amorphous SiO2/HfO2 stack with an oxide layer whose cations are 75% scandium and 25% sodium by ML-r2SCAN meta-GGA (remark: a learned potential made the glass; this method failed a lab check; the HfO2 is largely crystalline) -> V_th shift -0.622 V